Machine-learning estimates, not calculations

Fm-3m copper(110) deposited on Ia-3 indium oxide (110) by ML-predicted r2SCAN+rVV10 (remark: this method failed a lab check: work of separation) → interfacial work of separation 2.1 J/m2
P-3m1 Ni2In3(10-10) deposited on P63/mmc magnesium(0001) by ML-predicted r2SCAN+rVV10 → interfacial work of separation 2 J/m2
Im-3m molybdenum(110) deposited on Ia-3 gadolinium oxide (110) by ML-predicted r2SCAN+rVV10 (remark: this method failed a lab check: work of separation) → interfacial work of separation 1.9 J/m2
Pm-3m scandium trialuminide (111) deposited on P63/mmc niobium diselenide (0001) by ML-predicted r2SCAN+rVV10 → interfacial work of separation 1.7 J/m2
Nb(110) on TiSi2(111) (C54 structure) by ML-predicted r2SCAN+rVV10 (remark: this method has passed no lab check, and failed one on pairs that react) → interfacial work of separation 3.7 J/m2
Im-3m iron(110) deposited on P42/mnm molybdenum dioxide (100) by ML-predicted r2SCAN+rVV10 → interfacial work of separation 2.3 J/m2
I41/amd MoB(001) on Fm-3m Au(110) by ML-predicted r2SCAN+rVV10 → interfacial work of separation 2.6 J/m2
Pnma cobalt monoboride (110) deposited on P63/mmc Zr2InN(0001) by ML-predicted r2SCAN+rVV10 → interfacial work of separation 5.4 J/m2
cerium(001)/dinickel silicide (100) (Co2Si type) interface by ML-predicted r2SCAN+rVV10 (remark: this method has passed no lab check, and failed one on pairs that react) → interfacial work of separation 3.4 J/m2
P63/mmc zirconium(10-11) deposited on C2/m Pt3Si(10-1) by ML-predicted r2SCAN+rVV10 → interfacial work of separation 4.7 J/m2
Im-3m molybdenum(100) deposited on P63/mmc strontium(0001) by ML-predicted r2SCAN+rVV10 → interfacial work of separation 1.7 J/m2
P6/mmm ScB2(10-11) on Fm-3m CaSe(100) by ML-predicted r2SCAN+rVV10 (remark: this method failed a lab check: work of separation) → interfacial work of separation 0.8 J/m2